Machine-learned estimates follow: all values approximate what the named method would give, and none is a calculation or measurement. Some random noise has been added.

In surrogate r2SCAN, the minimum segregation energy (interface minus semiconductor interior, at the most favourable site) associated with an extra Zn atom between lattice sites at the junction of amorphous Si0.9Ge0.1O2 and Si(001) (remark: an idealized interface; a learned potential made the glass) is -3.5 eV.
With exchange and correlation described by surrogate r2SCAN, the interfacial segregation energy for one Ni atom in an interstitial position at the interface of Si(001) with an overlayer of amorphous Zr0.7La0.3O1.85 (remark: an idealized interface; a learned potential made the glass) is 0.2 eV.
For the interface segregation energy of P on a host lattice site at the boundary between SiGe(001) and a film of Gd3Si5 (remark: an idealized interface), surrogate r2SCAN yields -2.1 eV.
The surrogate HSE06 number for the pair stabilization energy (energy saved by combining two neutral defects into a neutral complex) of CaF2 containing S on the F sublattice and the Cl_F substitutional defect as nearest neighbours is 0.85 eV.
Surrogate r2SCAN film-substrate work of separation (including relaxation, with the impurity remaining on the surface where it is more stable) for Ti-ended 312 MAX-type Ti3SiC2(0001) covered first with 3.5 C atoms per square nanometre and then with Rh(111) (remark: not checked against measurements): about 5.4 J/m².
For the interfacial segregation energy for the Sb_Ge substitutional defect in the interfacial region of Er5Si3/Ge(001) (remark: an idealized interface), the surrogate r2SCAN value is -1.24 eV.
